Task: estimate the ML-DFT (r2SCAN) result for hexagonal SbAl2Ga6 (P6/mmm).
Answer: predicted energy band gap 0.00 eV

Q: What does ML-DFT (r2SCAN) give for Ta6Ge3Te4P3O3 (P-3m1)?
A: The B0 is 50.1 GPa.

Q: What does ML-DFT (r2SCAN) give for one silicon and one niobium atom with their lattice sites swapped in hexagonal niobium disilicide (NbSi2) (P6422) (charge: 0)?
A: The formation energy of a close antisite pair is 4.94 eV.

Q: What does ML-r²SCAN with HSE06 band edges give for Al incorporated on the Si sublattice in monoclinic Ca4Si2O7F2 (P21/c) (in the growth that favours it most) (remark: further charges may be stable)?
A: The defect formation enthalpy with the Fermi energy at midgap is 0.19 eV.